These calculated values have been blurred a little, so none is exact

* monoclinic HfO2 (P21/c), Al on Hf's site next to a vacancy of O: approximate HSE association energy ((Al_Hf-v_O)²⁺ from Al_Hf⁰ + v_O²⁺, energy released on pairing) 0.66 eV